Estimates, from a fitted model

For each compound: ML-estimated band-gap energy [eV]; ML-estimated volume per atom [Å³]
INd₃O₄, 4.28, 19.2
GaSe₀.₄₉Te₀.₅₁ (R3m, rhombohedral), 1.62, 27
Be₀.₉Zn₀.₁Te₀.₈₂Se₀.₁₈, 2.81, 22
CuAuSe₃.₉₂S₀.₀₈ (P2₁/m, monoclinic), 0.62, 22
Al2CoS4, 1.95, 18.2
K₂O₃Ti, 4.21, 16.6
PbS₆Sb₂ (P3̄1m, trigonal), 1.38, 24
Be₂Sb₂Sr (P3̄m1, trigonal), 0.79, 23
SrCaSi₀.₀₅Sn₀.₉₅, 0.84, 35
Ga6Se7, 2.10, 24
Al0.96In0.04Se, 2.33, 24
Ca₀.₉₅Ba₀.₀₅Se, 4.01, 27
IOsS, 0.98, 24
Ge2SiSe4, 1.82, 26
HoLa₃Se₆, 1.36, 27
TaTiAl₀.₈₅Ga₀.₁₅O₆, 3.58, 10.6
Zn₀.₀₃Cd₀.₉₇Se, 1.75, 28
Ag₅Ca₂S₆Y, 2.01, 21
FeGeKO₄, 2.97, 15.6
Sb₂Se₂.₄₄S₀.₅₆, 1.19, 27
LaOBr₀.₁₇I₀.₈₃, 4.83, 25
Cl₄I₂OsS₂Sb₂, 1.46, 29
AsIO, 2.54, 25
In₃RbSb₆Se₁₄, 1.25, 28